gallium nitride (0001) covered by La₂Sb was studied in ML-r²SCAN, where its interface energy equals 0.50 J/m².

Within ML-r²SCAN, TaRh3 on ZnSe(001) is found to have an interface energy of 1.17 J/m².

Within ML-r²SCAN, SiGe (110) covered by Ir₂Si is found to have an interface energy of 0.08 J/m².

Within ML-r²SCAN, 4H-SiC (0001) covered by V₃Pt is found to have an interface energy of 1.76 J/m².

Within ML-r²SCAN, ZrIr2 on GaSb(110) is found to have an interface energy of 0.72 J/m².

Within ML-r²SCAN, silicon (111) covered by RuGa is found to have an interface energy of -0.05 J/m².

Hf2Au on Ga2AsP(001) was studied in ML-r²SCAN, where its interface energy equals 0.23 J/m².

gallium antimonide (001) covered by YRh was studied in ML-r²SCAN, where its interface energy equals -0.19 J/m².

SiGe (110) covered by Ta₃Sb was studied in ML-r²SCAN, where its interface energy equals 0.83 J/m².

silicon (110) covered by VIr, with Zn segregation was studied in ML-r²SCAN, where its interface energy equals 0.37 J/m².

AuPb2 on Si(001), with segregated Pt was studied in ML-r²SCAN, where its interface energy equals 0.42 J/m².

Within ML-r²SCAN, 3C-SiC (110) covered by HfGa₃ is found to have an interface energy of 2.23 J/m².

diamond (001) covered by V₃Sn was studied in ML-r²SCAN, where its interface energy equals 3.39 J/m².

Within ML-r²SCAN, CoGa on ZnSe(001) is found to have an interface energy of 0.90 J/m².

Within ML-r²SCAN, boron arsenide (001) covered by zirconium tritelluride is found to have an interface energy of 0.57 J/m².

beryllium telluride (110) covered by lanthanum tristannide was studied in ML-r²SCAN, where its interface energy equals -0.20 J/m².

IrO2 on c-BN(110) was studied in ML-r²SCAN, where its interface energy equals -0.75 J/m².

zinc oxide (0001̄) covered by erbium monosulfide was studied in ML-r²SCAN, where its interface energy equals -3.27 J/m².

Within ML-r²SCAN, silicon (001) covered by ErAu₂ is found to have an interface energy of 0.74 J/m².

F-terminated diamond (111) covered by zirconium monoarsenide was studied in ML-r²SCAN, where its interface energy equals -4.65 J/m².

Within ML-r²SCAN, silicon (001) covered by RuGa, with Se segregation is found to have an interface energy of -0.02 J/m².

beryllium telluride (110) covered by VPd₃ was studied in ML-r²SCAN, where its interface energy equals 0.58 J/m².

Within ML-r²SCAN, Y3Si5 on β-Ga2O3(010) is found to have an interface energy of -1.55 J/m².

zinc sulfide (001) covered by samarium was studied in ML-r²SCAN, where its interface energy equals -3.97 J/m².

Within ML-r²SCAN, β-Ga₂O₃ (100) covered by ZrRh₃ is found to have an interface energy of 0.00 J/m².

Within ML-r²SCAN, Ti3AlC2 on Si(111), with segregated As is found to have an interface energy of -0.90 J/m².

Within ML-r²SCAN, H-terminated diamond (111) covered by Ir₂Si is found to have an interface energy of 0.75 J/m².

Within ML-r²SCAN, zinc telluride (110) covered by molybdenum is found to have an interface energy of 1.60 J/m².

Within ML-r²SCAN, gallium antimonide (001) covered by ErAu₂ is found to have an interface energy of 0.45 J/m².

InAlAs₂ (001) covered by ruthenium dioxide was studied in ML-r²SCAN, where its interface energy equals -3.39 J/m².

gallium phosphide (110) covered by rhodium germanide was studied in ML-r²SCAN, where its interface energy equals 0.93 J/m².

Within ML-r²SCAN, β-Ga₂O₃ (010) covered by lanthanum monosilicide is found to have an interface energy of -1.99 J/m².